cubic TiK2TeO6 (space group Fm-3m) | ML-DFT-r2SCAN | static dielectric constant κ 33.5
Y2MgSnO6 (space group P21/c) | ML-DFT-r2SCAN | static dielectric constant κ 17.0
Tl2Ta2O7 (space group I41/a) | ML-r2SCANh | static dielectric constant κ 82
monoclinic Hg2SeS4 (space group C2) | ML-r2SCAN and r2SCAN+rVV10 | static dielectric constant κ 14.9